ML-DFT-r2SCAN gives BaLa<sub>6</sub>Zr<sub>4</sub>Ni<sub>3</sub>Ge<sub>8</sub> (Immm) a bulk modulus B of 73 GPa.
ML-DFT-HSE06 gives KGe<sub>2</sub>PbI<sub>8</sub> (Cc) an estimated E<sub>gap</sub> of 1.4 eV.
ML-r2SCAN with HSE06 band edges predicts that a La<sub>Ca</sub> center in Sr<sub>2</sub>Ca<sub>2</sub>Be<sub>3</sub>(SO<sub>4</sub>)F<sub>12</sub> (P-4m2) (remark: further charges may be stable) has a (+/0) level relative to the valence band maximum of 7.3 eV.
ML-DFT-r2SCAN predicts that Zn<sub>3</sub>In<sub>9</sub>O<sub>16</sub> (R3m) has an estimated E<sub>gap</sub> of 0.0 eV.
an ML model of a learned potential predicts that a-Si<sub>25.4</sub>Sr<sub>11.9</sub>O<sub>62.7</sub> has a mass density of 3.0 g/cm³.
ML-r2SCAN+rVV10 gives amorphous Ag87Ba13 oxide (remark: a learned potential made the glass) a mass density of 7.3 g/cm³.
ML-HSE06 + spin-orbit coupling predicts that a germanium/Si<sub>0.125</sub>Ge<sub>0.84375</sub>Sn<sub>0.03125</sub> heterostructure grown on InP(001) (remark: this method failed a lab check) has a conduction band offset (second layer relative to the first layer) of 0.0 eV.
an ML model of a dielectric-dependent hybrid + spin-orbit coupling gives a SrHf<sub>x</sub>Ti<sub>1−x</sub>O<sub>3</sub> (x = 0.5)/Ba<sub>x</sub>Ca<sub>1−x</sub>TiO<sub>3</sub> (x = 0.5) heterostructure grown on AgNb<sub>0.75</sub>Sb<sub>0.25</sub>O<sub>3</sub>(001) (remark: this method failed a lab check) a valence band offset (first layer relative to the second layer) of -0.5 eV.
ML-r2SCAN+U predicts that a v<sub>O</sub><sup>0</sup> center in ordered PbZr<sub>0.875</sub>Ti<sub>0.125</sub>O<sub>3</sub> (Pm-3m) (μ_O at the O-rich limit) has a formation energy of 4.8 eV.
ML-DFT-r2SCAN gives Ca3Ni2O (P4/mmm) a shear modulus of 39 GPa.
ML-DFT-HSE06 predicts that Mg<sub>3</sub>ZnCd<sub>3</sub>Ge<sub>4</sub>Sb<sub>2</sub>As<sub>12</sub> (P2<sub>1</sub>/c) has an estimated E<sub>gap</sub> of 1.0 eV.
ML-DFT-r2SCAN predicts that Sr<sub>2</sub>BiSbO<sub>6</sub> (Pn-3) has a hole mass of 0.8 m_e.
ML-DFT-r2SCAN predicts that CrNi<sub>5</sub>Sb (P4/mmm) has an estimated E<sub>gap</sub> of 0.0 eV.
ML-DFT-HSE06 gives the (100) face of SnO<sub>2</sub> (P4<sub>2</sub>/mnm) (from the bulk band edges) an ionization potential (IP) of 9.4 eV.
ML-r2SCAN+rVV10 predicts that Hf(0001) on Nb-ended Nb2AlC(0001) (211 MAX structure) (remark: this method failed a lab check) has a work of separation of 4.5 J/m2.
ML-r2SCAN+U, with HSE06's ε∞ predicts that CaNdNiNbO6 (Pc) has an ε(0) of 22.
ML-r2SCAN+rVV10 predicts that amorphous Zr53Hf29Ti18 oxide (remark: a learned potential made the glass) has a ΔE<sub>f</sub> of -3.6 eV/atom.
ML-r2SCAN with HSE06 band edges predicts that ZrNi2Ga on N-terminated diamond(001) (remark: this method failed a lab check) has a barrier height Φ<sub>Bn</sub> of 3.5 eV.
ML-DFT-r2SCAN gives β-Ga<sub>2</sub>O<sub>3</sub>(100) covered by Zr<sub>3</sub>Cu<sub>4</sub>Si<sub>2</sub> an interfacial energy σ of -2.1 J/m2.
ML-DFT-r2SCAN predicts that the (010) face of M-fergusonite DyTaO<sub>4</sub> (remark: 4f levels left out) has an ionization potential (IP) of 7.9 eV.
ML-DFT-r2SCAN predicts that the (111) face of Sr<sub>11</sub>In<sub>9</sub>Rh<sub>2</sub>Au<sub>2</sub> (Pmm2) has a specific surface energy of 0.6 J/m2.
ML-r2SCAN+rVV10 gives Ni6Sn12Te5Se6S3 (P2/m) an enthalpy of formation of -0.3 eV/atom.
ML-DFT-r2SCAN gives TaSn2 on Si(110), with segregated Se an interfacial energy σ of 0.7 J/m2.
ML-DFT-HSE06 predicts that SrAl2Ge2O8 (R3m) has an estimated E<sub>gap</sub> of 5.6 eV.